Estimates, from a fitted model

# ML-estimated room-temperature thermal conductivity [W/(m K)]; ML-estimated average volume per atom [Å³]
Lu3Nd5O12 2.87, 15.10
SmFeSb 3.47, 22.1
Ca4GdY3O10 1.78, 14.39
Co2Ti2BaO8 (space group I4_1/acd, No. 142) 2.09, 11.70
Gd2.96Pb0.04Al5O12 7.6, 11.06
CuCr1.17Sn0.83S4 1.35, 18.52
Mn3P2S8 2.81, 20.9
Na0.66Cu0.22Ag0.1InTe2 0.64, 31.9